Within ML-r²SCAN, Sn₈PdY₄ (space group Pmm2) is found to have a Debye characteristic temperature of 257 K. ZnBa₂AsN (space group P2₁/m) was studied in ML-r2SCAN+rVV10, where its Debye characteristic temperature equals 245 K.